crystal; theory; remark; ΔE_f [eV per atom]
glassy silicon aluminum boron oxynitride (Al/(Si+Al+B) = 0.22, B/(Si+Al+B) = 0.12, N/(N+O) = 0.34); ML-r2SCAN+rVV10; a learned potential made the glass; -2.23
glassy S₀.₄₆Se₀.₄₃As₀.₁₁; ML-r2SCAN+rVV10; a learned potential made the glass; 0.08